To the reader: each result here is what a machine-learned model estimates the named functional would give, not a calculation or measurement. Some random noise has been added.

Checked the ML-HSE06 binding energy (positive if they attract) (between neutral defects) for a Ti interstitial next to an Ag substitutional on Si in tetragonal zirconium silicate (ZrSiO$_{4}$) (I4$_{1}$/amd, no. 141) and got 9.2 eV.
At the ML-HSE06 level, the binding energy (positive means attraction) for neutral defects for a defect pair of a vacant O site and a substitutional W impurity at the Hf site in HfO₂ (Pca2₁) is 1.9 eV.
For the Pd-Fe pair (Pd(i)–Fe(i)) in cuprite (Cu2O), ML-HSE06 gives the pair binding energy (> 0 is attractive) for neutral defects as 2.47 eV.
Here the binding energy (positive if they attract) (between neutral defects) for Mo in an interstitial position neighboring Mn in an interstitial position (Mo(i)–Mn(i)) in ZnSe is given by ML-HSE06 as about 2.6 eV.
In the case of an Al<sub>Cd</sub>-Ru<sub>i</sub> pair in CdTe, the association energy for neutral defects (isolated defects minus complex) from ML-HSE06 is 0.5 eV.
Q: What is the ML-HSE06 pairing energy (positive = bound) for neutral defects for a vacancy of As next to C on As's site in cubic BAs (F-43m)? A: 1.1 eV.
